Predictions of a model fitted to DFT for materials that may not exist (not calculations)

* NbAl (space group P4/nmm): ML-DFT-PBEsol atomic volume 16.5 Å³ per atom
* Ni3InZnPb (space group P-6m2): ML-DFT-PBEsol atomic volume 15.9 Å³ per atom
* Eu9Cu6Ag2Sn3Au (space group P1): ML-DFT-r2SCAN atomic volume 25.0 Å³ per atom
* FeNb2S6 (space group C2/m): ML-r2SCAN+rVV10 atomic volume 19.1 Å³ per atom
* ZrBa53 (space group F-43m): ML-DFT-HSE06 atomic volume 51.6 Å³ per atom
* Li24Mg3Sc2InGa (space group Pmma): ML-DFT-r2SCAN atomic volume 19.8 Å³ per atom
* SrLaTlS3 (space group Cmcm): ML-r2SCAN+rVV10 atomic volume 28.7 Å³ per atom
* CaGa2Te2Se2 (space group R-3m): ML-HSE06+D3 atomic volume 28.1 Å³ per atom